Output of a DFT surrogate (not simulated directly):

| Formula | Space group | System | Functional | Remark | Result |
|---|---|---|---|---|---|
| CoO$_6$Ra$_2$Sb | C2/m, #12 | vacancy-mediated Ra self-diffusion, ion charge: 2, path: the easiest | ML-HSE06 on a learned potential's paths | - | migration energy barrier 2.24 eV |
| GaAs/In$_{0.0625}$Al$_{0.125}$Ga$_{0.8125}$As interface, coherently strained to (001)-oriented Ge | - | - | ML-HSE06 + spin-orbit coupling | this method failed a lab check | VBO (GaAs relative to In$_{0.0625}$Al$_{0.125}$Ga$_{0.8125}$As) 0.06 eV |
| C$_4$H$_5$N$_9$Zn | P2$_1$/c, #14 | V$_{\mathrm{H}}$ | ML-r²SCAN+rVV10 with HSE06 band edges | further charges may be stable | (+/0) donor level above the valence band 2.00 eV |
| amorphous Al84Si13B3 oxide | - | - | ML-r²SCAN with HSE06's shift | a learned potential made the glass; this method failed a lab check | estimated Tauc bandgap E$_g$ 5.78 eV |
| Ag(001) deposited on TaB(101) | - | - | ML-r²SCAN+rVV10 | this method failed a lab check | work of separation (WoS) 2.49 J m-2 |
| ML InSe supported on CoSi$_2$(111) | - | - | ML-r²SCAN+rVV10 | - | unrelaxed work of adhesion 0.32 J m-2 |
| GaAs/Ga$_{0.75}$In$_{0.25}$P interface, coherently strained to (001)-oriented GaP | - | - | ML-HSE06 + spin-orbit coupling | this method failed a lab check | CBO (In$_{0.25}$Ga$_{0.75}$P relative to GaAs) 0.03 eV |
| C$_{21}$H$_{25}$NO$_6$ | P1, #1 | - | ML-r²SCAN | - | effective hole mass 14.5 m₀ |
| Ba$_6$F$_8$SrTb$_3$ | Pbam, #55 | (101) slab | ML-r²SCAN+rVV10 | - | E$_{surf}$ 0.53 J m-2 |
| BaPt$_2$Sr$_2$ | P4/mbm, #127 | (110) slab | ML-RPBE | - | E$_{ads}$(H) from RPBE -0.46 eV |
| Br$_{12}$CuMg$_5$ | C2/m, #12 | - | ML-r²SCAN+rVV10 | - | effective hole mass 5.6 m₀ |
| C$_{15}$H$_{13}$N$_3$O$_5$ | P$\bar{1}$, #2 | - | ML-r²SCAN+rVV10 | - | estimated electronic band gap 2.07 eV |
| InBi(001)/CoAl$_2$O$_4$(110) interface, lattice match 2 | - | - | ML-r²SCAN+rVV10 | this method failed a lab check | work of interfacial separation 0.48 J m-2 |
| Pm-3m BaZrO3(110) on Pm-3m KZnF3(110), fit 2 | - | - | ML-r²SCAN+rVV10 with HSE06 band edges | - | VBO (BaZrO$_3$ relative to KZnF$_3$) 1.54 eV |
| CuGeKS$_3$ | P222$_1$, #17 | - | ML-r²SCAN and r²SCAN+rVV10 | - | static relative permittivity 8.5 |
| Br$_2$C$_6$F$_4$ | P2$_1$/c, #14 | - | ML-HSE | - | estimated electronic band gap 4.28 eV |
| BrClP$_2$Sr$_4$ | P2/m, #10 | - | ML-r²SCAN+rVV10 | - | m$_e$* 0.46 m₀ |
| C$_6$H$_6$CeNO$_8$S | P$\bar{1}$, #2 | - | ML-HSE | - | electronic dielectric constant 2.90 |
| CuIn$_5$La | P4/mmm, #123 | - | ML-r²SCAN | - | estimated electronic band gap 0.00 eV |
| CoGe$_6$Ho$_2$ | Cmce, #64 | - | ML-r²SCAN | - | plasma frequency 3.22 eV |
| Cu16Ni9Hg6Pd3 | P4/mmm | - | ML-r²SCAN | - | plasma energy ħω_p (r2SCAN) 4.78 eV |
| HgGe2Mo2O7 | P-1 | - | ML-HSE | - | static relative permittivity 9.7 |
| AlCu$_2$ | P$\bar{3}$m1, #164 | - | ML-r²SCAN+D4 | - | enthalpy of formation -0.14 eV per atom |
| MnSbTe | P213 | neutral Mn vacancy, Mn-rich | ML-r²SCAN | - | formation energy E$_f$ 0.96 eV |